Estimates, from a fitted model

Columns: ML-estimated fundamental band gap [electron-volts]; ML-estimated formation energy [eV/at.]; ML-estimated bulk modulus B [GPa]; ML-estimated shear modulus [GPa]; ML-estimated thermal conductivity [W/(cm K)]
La1.8Y0.2Ge2Se7 | 1.61, -1.23, 41.4, 18.7, 0.0078
Na2.7Li0.3BiO4 | 2.62, -1.58, 64, 35.3, 0.0209
BaCuFO | 3.11, -2.48, 63, 22.0, 0.0196
MnO4Ru | 0.34, -1.46, 214, 92, 0.088
In0.95Ga0.05As | 0.45, -0.29, 59, 29.0, 0.114
Y4GaLu0.25In0.75S9 | 2.68, -1.92, 72, 30.1, 0.0141
Tl2Ba(SiS3)2 | 2.92, -1.08, 24.6, 12.6, 0.0054
La3InGe0.425Si0.075S7 | 2.57, -1.85, 60, 27.3, 0.0093